These calculated values have been blurred a little, so none is exact.

Approximate DFT-HSE06 binding energy of the complex for neutral pair from neutral constituents (positive if bound) for F on O's site next to F on O's site in wurtzite ZnO (P63mc): about -0.71 eV.
The binding energy of the complex for neutral pair from neutral constituents (positive if bound) that approximate DFT-HSE06 assigns to the As_Si–V_Ge pair in zinc-blende SiGe (an ordered alloy) (remark: As_Si–v_Ge(0) can rearrange into a lower defect; v_Ge(0) can rearrange into a lower defect) is about 1.2 eV.
According to approximate DFT-r2SCAN, the unrelaxed W_sep for Ca3Co on amorphous HfSiO4 (remark: a learned potential made the glass) equals 2.43 J m⁻².
For diffusion of the Mn_W-V_W complex in W, the E_bind of the vacancy-impurity complex (attractive if > 0) expected from approximate DFT-r2SCAN is about 0.12 eV.
In the case of substitutional B on Si site 4 (1 Ti and 4 Si neighbors) in layer 2 of the a-Ti₀.₅₀Si₀.₅₀/Si interface (sample 7), the electron SBH shift from approximate r2SCAN (VASP, relaxed) is 0.0 eV.
In the case of Ag₂SiO₃(001) covered by ZrN(100) (remark: this method failed a lab check: work of separation), the work per unit area to separate the interface into two free surfaces from approximate r2SCAN+rVV10 is about 1.9 J m⁻².
[approximate DFT-r2SCAN] The vacancy formation energy E_f for diffusion of the In_Al-V_Al complex in Al is 0.86 eV.
Result for the Cu_Ga–Si_Ga pair in GaAs, approximate DFT-HSE06 level, binding energy of the complex for (Cu_Ga-Si_Ga)¹⁻ from Cu_Ga²⁻ + Si_Ga¹⁺ (positive if bound): 0.5 eV.
Within the approximate r2SCAN+rVV10 with HSE06 band edges approximation, the conduction band offset of the film with respect to the substrate for the CdZnTe₂(100) [zincblende (110)]/AlInP₂(112) [zincblende (110)] interface takes the value about -0.22 eV.
Applied to Be in place of Ga or In at the interface of In0.5Ga0.5P on GaAs(001) (1.56×10¹⁴ per cm²), approximate DFT-HSE06 gives the segregation energy from bulk In₀.₅Ga₀.₅P as -0.28 eV.
For an AlGaSb (68.75% Al)/AlGaSb (6.25% Al) heterostructure on In₀.₀₆₂₅Ga₀.₉₃₇₅Sb(001), the approximate HSE06 + SOC valence band offset of the first layer with respect to the second layer is about -0.22 eV.
Entry for Si₀.₅Ge₀.₅ contacted by an amorphous Ti₀.₃₃(Si,Ge)0.67 film incorporating tin on silicon site 7 (adjacent to 4 Ti, 2 Ge and 2 Si, sample 4): approximate r2SCAN (VASP, relaxed) dopant segregation energy referenced to the bulk = 0.22 eV.
For the C_O–Ge_In pair in bixbyite In₂O₃, the approximate DFT-HSE06 binding energy of the complex for neutral pair from neutral constituents (positive if bound) is about 0.91 eV.
The value we adopt for the approximate DFT-HSE06 binding energy of the complex for neutral pair from neutral constituents (positive if bound) of the As_N–C_Ga pair in GaN (remark: As_N–C_Ga(+1) can rearrange into a lower defect; As_N–C_Ga can rearrange into a lower defect) is about 2.1 eV.
When the O_N–Zn_Ga pair in GaN is treated with approximate DFT-r2SCAN, the lowest energy found at a separation of 3.74 Å relative to the nearest-neighbor pair (charge state 0) is 0.6 eV.
In this work, the work per unit area to separate the interface into two free surfaces for InF₃(01-12) covered by XeF₂(101) at the approximate r2SCAN+rVV10 level is about 0.9 J m⁻².
